MgHfO3 in R3c, (11-20) surface by ML-DFT (r2SCAN) -> ionization potential (IP) 6.77 eV
Mn2Ga3CrO8 in R-3m by ML-r²SCAN+U -> bulk elastic modulus 186 GPa